ML-r²SCAN predicts that monoclinic Ti2Hf3Ca3C5O3 [C2/c] has an estimated E_gap of 0.00 eV. ML-r²SCAN predicts that Sc20InGa3SiNi3 [C2] has an estimated E_gap of 0.00 eV.